Estimates, from a fitted model

Columns: ML-estimated α_L [ppm/°C]; ML-estimated mean atomic volume [Å³]; ML-estimated H_V [HV]; ML-estimated total thermal conductivity [W/(m K)]
Eu2Ru17 7.8 15.16 510 24
Ce2Be3N4 9.4 10.95 1512 6.1
NaAlGe2O6 7.8 10.94 1102 5.4
Nd0.0233Y0.7547Lu0.219Yb0.003VS4 (I41/amd, no. 141) 8.6 22.4 310 2.5
Co0.9La0.1 10.7 13.50 471 18
TlCl3 32.5 28.7 47.3 0.77
V0.17Ti0.83 8.9 16.89 250 14
Rb4ZnIn12As11P3 15.6 28.3 302 1.4
Dy4ZrTe2S6 9.7 25.4 281 1.1
Rb3Li(MoO4)2 32.8 18.53 187 1.4
Fe4SiO4 10.4 11.00 795 3.1
GaClO 15.5 18.45 323 6.4
Ag2GeBi4O9 11.3 15.39 377 0.8
Pb0.33Cd0.541Sr0.0258Co0.1032F2 20.1 14.29 168 1.1
MgTa2B2O9 3.7 10.02 1368 3.8
Ga2Si 13.6 19.26 508 37
LaCuP2 13.3 19.19 438 14
CsRhO2 18.2 20.6 415 4.0
CFeTm (P4/nmm, no. 129) 8.5 14.17 858 6.3
PbIrO4 11.9 13.52 451 3.0
LiNb0.95Ta0.05O3 14.1 10.60 679 3.8
Ni0.44Pd0.56 13.7 13.24 163 90
PbCO4 (I41/amd, no. 141) 12.4 12.60 349 4.1
Pd5Si 12.2 14.40 456 31